Calculated results with some random noise added

Q: What does approximate HSE06 hybrid DFT give for an oxygen vacancy defect complexed with a lanthanum dopant on a hafnium site in zircon-type hafnium silicate?
A: The pair binding energy for La(Hf)⁻ + Vac(O)⁰ → (La(Hf)-Vac(O))⁻ (energy released on pairing) is 0.24 eV.

Q: What does approximate HSE06 hybrid DFT give for an indium dopant on a cadmium site complexed with an arsenic dopant on a tellurium site in zinc-blende cadmium telluride?
A: The pair binding energy for As(Te)⁻ + In(Cd)⁺ → (As(Te)-In(Cd))⁰ (energy released on pairing) is 0.85 eV.

Q: What does approximate HSE06 hybrid DFT give for Li on Al's site next to Mg on Al's site in wurtzite AlN (P63mc)?
A: The pair binding energy for Li(Al)²⁻ + Mg(Al)⁻ → (Li(Al)-Mg(Al))³⁻ (energy released on pairing) is -0.99 eV.

Task: estimate the approximate HSE06 hybrid DFT result for a lattice vacancy complexed with substitutional zinc in diamond cubic silicon.
Answer: pair binding energy for Zn(Si)²⁻ + Vac(Si)⁰ → (Zn(Si)-Vac(Si))²⁻ (energy released on pairing) 1.41 eV

Task: estimate the approximate HSE06 hybrid DFT result for In on Ga's site next to interstitial F in wurtzite GaN (P63mc) (remark: In_Ga–F_i can rearrange into a lower defect; F_i can rearrange into a lower defect).
Answer: pair binding energy for neutral defects (energy released on pairing) -0.25 eV

Q: What does approximate HSE06 hybrid DFT give for Mg on Zn's site next to interstitial Li in wurtzite ZnO (P63mc)?
A: The pair binding energy for Mg(Zn)⁰ + Li(i)⁺ → (Mg(Zn)-Li(i))⁺ (energy released on pairing) is 0.16 eV.

Task: estimate the approximate HSE06 hybrid DFT result for C on O's site next to S on O's site in α-quartz SiO2 (P3221).
Answer: pair binding energy for C(O)⁺ + S(O)⁰ → (C(O)-S(O))⁺ (energy released on pairing) 2.42 eV

Q: What does approximate HSE06 hybrid DFT give for a gallium dopant on a silicon site complexed with an arsenic dopant on a silicon site in 4H-silicon carbide (P6_3mc, #186)?
A: The pair binding energy for As(Si)⁺ + Ga(Si)⁻ → (As(Si)-Ga(Si))⁰ (energy released on pairing) is 0.79 eV.

Task: estimate the approximate HSE06 hybrid DFT result for a calcium vacancy defect complexed with an yttrium dopant on a calcium site in calcium fluoride (Fm-3m, #225) (remark: the host may rearrange around Y_Ca–v_Ca(+1); the host may rearrange around v_Ca(0)).
Answer: pair binding energy for Y(Ca)⁺ + Vac(Ca)⁰ → (Y(Ca)-Vac(Ca))⁺ (energy released on pairing) 0.29 eV

Q: What does approximate HSE06 hybrid DFT give for a lattice vacancy complexed with a lattice vacancy in diamond-cubic germanium (Fd-3m, #227)?
A: The pair binding energy for Vac(Ge)⁻ + Vac(Ge)⁻ → (Vac(Ge)-Vac(Ge))²⁻ (energy released on pairing) is 1.14 eV.

Q: What does approximate HSE06 hybrid DFT give for the hydrogen interstitial complexed with a germanium dopant on an yttrium site in cubic yttrium oxide (Ia-3, #206)?
A: The pair binding energy for E_F = E_v + E_g/2 (energy released on pairing) is -0.11 eV.

Q: What does approximate HSE06 hybrid DFT give for the hydrogen interstitial complexed with a nitrogen antisite on the oxygen site in disilicon dinitride oxide (Cmc2_1, #36)?
A: The pair binding energy for N(O)⁰ + H(i)⁺ → (N(O)-H(i))⁺ (energy released on pairing) is 1.23 eV.